Neural-network predictions for known or invented materials

According to ML-HSE06+SOC, In0.75Al0.1875Ga0.0625As0.75Sb0.25/Al0.875Ga0.125Sb on In0.1875Al0.8125Sb(001) (remark: this method failed a lab check) has a hole barrier from the first layer into the second of -0.01 eV. According to ML-r2SCAN+rVV10 with HSE06 band edges, rock-salt KF (100) on tetragonal Ca4As2O (001) has a valence offset (film less substrate) of -6.19 eV. At the ML-r2SCAN meta-GGA level, a La3Pd electrode on a-ZrO2 (remark: a learned potential made the glass; this method failed a lab check) shows an effective work function of 3.57 eV. According to ML-HSE06+SOC, the AlPSb (Sb content 75%)/Hg0.0625Mg0.9375S0.5625Te0.4375 interface, pseudomorphic on InAs0.125P0.875(001) (remark: this method failed a lab check) has an electron barrier from the first layer into the second of -0.04 eV. According to ML-r2SCAN+rVV10, orthorhombic La2NiSi3 in Fmmm, no. 69 has a formation energy of -0.86 eV per atom. According to ML-r2SCAN with HSE06 band edges, the Ge (001)/Ru2Si interface (remark: this method failed a lab check) has an electron barrier of 0.62 eV. According to ML-r2SCAN meta-GGA, melt-quenched amorphous 72.6SiO2·18.5La2O3·8.9Al2O3 (remark: a learned potential made the glass) has a predicted gap with tail states of 4.48 eV. According to ML-r2SCAN meta-GGA, amorphous Ta39Si31Sc30 oxide (remark: a learned potential made the glass) has a formation energy of -3.13 eV/atom.